Surrogate-model predictions for materials that may not exist (not simulated directly).

Calculations on Ti3Ca3Ga2 [R32] with ML-r2SCAN yield a DOS(EF) of 0.421 per eV per atom.

With ML-r2SCAN, we obtain for LaPd4Mg6 [P-6m2] a DOS(EF) of 0.442 per eV per atom.

Calculations on ordered Ba0.25Sr0.75Pd2 [R3m] with ML-r2SCAN yield a DOS(EF) of 0.331 per eV per atom.

With ML-r2SCAN, we obtain for Ca2Al5Fe2Pt3Rh [C2/m] a DOS(EF) of 0.401 per eV per atom.

With ML-r2SCAN, we obtain for Mg3AlFe8 [R3m] a DOS(EF) of 0.681 per eV per atom.

Calculations on NiPd5Cu2 [Pbam] with ML-r2SCAN yield a DOS(EF) of 0.655 per eV per atom.

Calculations on AgPt3Re2 [C2/m] with ML-r2SCAN yield a DOS(EF) of 0.612 per eV per atom.

With ML-r2SCAN, we obtain for Mg6Ga2Al [C2/m] a DOS(EF) of 0.356 per eV per atom.

With ML-r2SCAN, we obtain for YSn4SbTe6Se12 [R-3m] a DOS(EF) of 0.320 per eV per atom.

Calculations on IrVGe [Amm2] with ML-r2SCAN yield a DOS(EF) of 0.444 per eV per atom.

With ML-r2SCAN, we obtain for Cu3Hg5 [Cmcm] a DOS(EF) of 0.256 per eV per atom.

With ML-r2SCAN, we obtain for Ba2RhPd [P-3m1] a DOS(EF) of 0.550 per eV per atom.

With ML-r2SCAN, we obtain for Hf3Co2Au [P4/mmm] a DOS(EF) of 0.545 per eV per atom.

With ML-r2SCAN, we obtain for Ce2Ru3Cu [R-3m] a DOS(EF) of 1.01 per eV per atom.

With ML-r2SCAN, we obtain for La3Ga5 [Fdd2] a DOS(EF) of 0.642 per eV per atom.

With ML-r2SCAN, we obtain for Ce2ZnCo7As24 [C2/m] a DOS(EF) of 0.232 per eV per atom.

Calculations on Ba4PdZn5 [P4/mmm] with ML-r2SCAN yield a DOS(EF) of 0.657 per eV per atom.

Calculations on Ca2LuSn3SbRu5 [P4mm] with ML-r2SCAN yield a DOS(EF) of 0.414 per eV per atom.

Calculations on Ti4FeSn3As4 [P-6m2] with ML-r2SCAN yield a DOS(EF) of 0.533 per eV per atom.

With ML-r²SCAN+rVV10, we obtain for BaIn6As2 [P4/mmm] a DOS(EF) of 0.393 per eV per atom.

Calculations on NbRhIrPt [Pmmm] with ML-r2SCAN yield a DOS(EF) of 0.614 per eV per atom.

With ML-r2SCAN, we obtain for HfVScY [P-3m1] a DOS(EF) of 0.79 per eV per atom.

With ML-r2SCAN, we obtain for La3YMg2AgGe2 [P4mm] a DOS(EF) of 0.486 per eV per atom.

Calculations on Sc4MnIr5 [P4/mmm] with ML-r2SCAN yield a DOS(EF) of 0.230 per eV per atom.

With ML-r2SCAN, we obtain for SrSc4Ga9Co3Ag6 [P-43m] a DOS(EF) of 0.421 per eV per atom.

With ML-r2SCAN, we obtain for Gd2NiP2 [P63/mmc] a DOS(EF) of 0.260 per eV per atom.

Calculations on NbMnGa2 [P4/mmm] with ML-r2SCAN yield a DOS(EF) of 0.363 per eV per atom.

With ML-r²SCAN+rVV10, we obtain for USn10SbTe12 [P-42m] a DOS(EF) of 0.078 per eV per atom.

Calculations on BeMoIrNi [Cmcm] with ML-r2SCAN yield a DOS(EF) of 0.464 per eV per atom.

With ML-r2SCAN, we obtain for Nb2RuO2 [P4/mbm] a DOS(EF) of 0.503 per eV per atom.

With ML-r2SCAN, we obtain for Zr3Al9SiPt3C6 [Pmmm] a DOS(EF) of 0.175 per eV per atom.

Calculations on VPtW4Si2 [Cm] with ML-r2SCAN yield a DOS(EF) of 0.445 per eV per atom.